Within ML-r2SCAN, PdAlCaSr (Amm2) is found to have a reflectance (633 nm) of 64 %.

Within ML-r2SCAN, Ga3AgIr4Y2 (P-4m2) is found to have a reflectance (633 nm) of 56 %.

Ag4CaTe (F-43m) was studied in ML-r2SCAN, where its reflectance (633 nm) equals 57 %.

NiIn2 (Fm-3m) was studied in ML-r2SCAN, where its reflectance (633 nm) equals 49 %.